Compound	Symmetry	Theory	Result
ZnIn6SiW2Se9	C2/c	ML-r2SCAN	electronic dielectric constant 13.4
GeSeS3	Pc	ML-r2SCAN	high-frequency dielectric constant ε_∞ (r2SCAN) 5.14
Ba(RhF4)2	Pca21	ML-HSE06	electronic dielectric constant 2.99
MgTa2O6 (magnesium tantalate)	Pbcn	ML-HSE06	electronic dielectric constant 4.06
CaMn(CO3)2	R-3	ML-r2SCAN+U and HSE06	electronic dielectric constant 2.76
GaCo2F5	P-421m	ML-HSE06	electronic dielectric constant 2.72
Ba4Ti2GaSi4P9	C2/c	ML-r2SCAN	high-frequency dielectric constant ε_∞ (r2SCAN) 12.2
HfMg3Sc2Hg2S10	Pnma	ML-r2SCAN and r2SCAN+rVV10	electronic dielectric constant 6.58
Cu5Sc3Au2O10	C2221	ML-r2SCAN	high-frequency dielectric constant ε_∞ (r2SCAN) 6.45
K3Y2SbTe6	C2/m	ML-r2SCAN and r2SCAN+rVV10	electronic dielectric constant 7.20
Zn3ZrV2N6	Cc	ML-r2SCANh	electronic dielectric constant 9.2
RbMnCl3·2H2O	Pcca	ML-HSE06	electronic dielectric constant 2.55
RbCaBr3 (rubidium calcium bromide)	Pnma	ML-r2SCAN and r2SCAN+rVV10	electronic dielectric constant 2.83
BeHgGe2As4	I-4	ML-HSE06	electronic dielectric constant 13.6
Na3V4AgTe4Mo4O32	C2	ML-r2SCAN	electronic dielectric constant 4.52
Sc8SbAs7O32	I41/amd	ML-r2SCAN	high-frequency dielectric constant ε_∞ (r2SCAN) 3.98